Ca2Ge3F15 in P1, (010) surface; ML-DFT (r2SCAN); VBM depth below vacuum: 8.52 eV
trigonal Al2Se3(0001) in P-3m1; ML-r2SCAN+rVV10; VBM depth below vacuum: 6.33 eV
Aurivillius-phase BaBi2Nb2O9(101); ML-DFT (r2SCAN); VBM depth below vacuum: 5.65 eV
orthorhombic Hf3Mg4O10(001) in Pbca; ML-DFT (r2SCAN); VBM depth below vacuum: 6.21 eV
orthorhombic ordered In0.2Al0.8Sb(510) in C222_1; ML-r2SCAN+rVV10; VBM depth below vacuum: 5.07 eV
InGa(BO3)2 in R-3, (10-14) surface; ML-DFT (r2SCAN); VBM depth below vacuum: 7.42 eV
TlBi7Ge6O24 in R3, (0001) surface; ML-DFT (r2SCAN); VBM depth below vacuum: 5.80 eV
tetragonal Al2Ca3O6(100) in I-4m2; ML-r2SCAN+rVV10; VBM depth below vacuum: 4.78 eV
C6H4Cl2N2O in C2/c, (001) surface; ML-r2SCAN+rVV10; VBM depth below vacuum: 5.91 eV
CaCd5As4 in R3m, (11-20) surface; ML-DFT (r2SCAN); VBM depth below vacuum: 4.65 eV
orthorhombic CsNiPb2Rb2Sn2(110) in Pmmn; ML-r2SCAN+rVV10; VBM depth below vacuum: 2.10 eV
tetragonal NiRb2S4Sn(110) in I-42m; ML-DFT (r2SCAN); VBM depth below vacuum: 3.33 eV
Zn2O(SO4) in C2/m, (10-1) surface; ML-r2SCAN+U; VBM depth below vacuum: 7.60 eV
monoclinic LiNd2O6Ru(011) in P2_1/c; ML-DFT (r2SCAN) (remark: 4f levels left out); VBM depth below vacuum: 4.35 eV
KFrCl4 in P21/c, (001) surface; ML-r2SCAN+rVV10; VBM depth below vacuum: 6.19 eV
orthorhombic Cs3PS4(010) in Pnma; ML-r2SCAN+rVV10; VBM depth below vacuum: 3.85 eV
TbAt2Br in Cmcm, (041) surface; ML-r2SCAN+rVV10 (remark: 4f levels left out); VBM depth below vacuum: 6.18 eV
rhombohedral Cd4OS3(11-20) in R3m; ML-r2SCAN+rVV10; VBM depth below vacuum: 6.30 eV
monoclinic As7GaMg3Si11(011) in C2; ML-DFT (r2SCAN); VBM depth below vacuum: 4.91 eV
monoclinic LaO5W(010) in P2_1/c; ML-DFT (r2SCAN); VBM depth below vacuum: 6.99 eV
tetragonal Be2SnTe4(001) in I-4m2; ML-r2SCAN+rVV10; VBM depth below vacuum: 5.11 eV
monoclinic HfInN4Ta(011) in P2_1/c; ML-DFT (r2SCAN); VBM depth below vacuum: 5.13 eV
Cs2RbCaAc3Cd2Se9 in I4, (112) surface; ML-r2SCAN+rVV10; VBM depth below vacuum: 4.68 eV
orthorhombic BaBe8N2P4(107) in Immm; ML-r2SCAN+rVV10; VBM depth below vacuum: 4.06 eV